Machine-learning estimates, not calculations

Within estimated r²SCAN+rVV10, RbI(110)/Si2N2O(110) is found to have a work of separation per unit area of 0.47 J/m2.
Within estimated r²SCAN+rVV10, BeTe(111)B/Ge2As2Te5(0001) is found to have a work of separation per unit area of 0.39 J/m2.